Machine-learning estimates, not calculations

Formula  Theory  Remark  Work of separation per unit area [J m⁻²]
hexagonal Ti<sub>5</sub>Si<sub>3</sub> (10-10) deposited on orthorhombic Sb<sub>2</sub>S<sub>3</sub> (101)  estimated r²SCAN+rVV10  this method failed a lab check: work of separation  3.11
W (110) (Im-3m) deposited on cubic ZnRh<sub>2</sub>O<sub>4</sub> (111)  estimated r²SCAN+rVV10  this method failed a lab check: work of separation  3.06
orthorhombic Sr<sub>2</sub>Sn (001) deposited on cubic MgSe (100)  estimated r²SCAN+rVV10  -  0.65
tetragonal ZrAl<sub>3</sub> (001) deposited on cubic TbZn (100)  estimated r²SCAN+rVV10  -  2.66
tetragonal Cu<sub>2</sub>CdGeSe<sub>4</sub> (001) deposited on cubic PbS (110)  estimated r²SCAN+rVV10  -  0.62
hexagonal Ta<sub>2</sub>AlC (0001) deposited on orthorhombic BaI<sub>2</sub> (100)  estimated r²SCAN+rVV10  this method failed a lab check: work of separation  0.92
orthorhombic Ru<sub>5</sub>Si<sub>3</sub> (010) deposited on orthorhombic SrCO<sub>3</sub> (101)  estimated r²SCAN+rVV10  this method failed a lab check: work of separation  0.72
Fd-3m Bi2Ir2O7(100) on Cmcm ZrSi(010)  estimated r²SCAN+rVV10  -  1.98
tetragonal Cs<sub>2</sub>HgO<sub>2</sub> (001) deposited on tetragonal AgAlTe<sub>2</sub> (110)  estimated r²SCAN+rVV10  -  0.33
I4/mmm Hf3Te2(001) on F-43m GaSb(110)  estimated r²SCAN+rVV10  this method failed a lab check: work of separation  0.27
Pm-3m LuPd(110) on I-42d SiO2(001)  estimated r²SCAN+rVV10  this method failed a lab check: work of separation  2.76
cubic TbMg (110) deposited on hexagonal Ru (0001)  estimated r²SCAN+rVV10  -  3.69